{"compound": "Al3CoS6", "space_group": "No. 160", "method": "ML-DFT-HSE06", "predicted VBM–CBM gap [eV]": 2.03}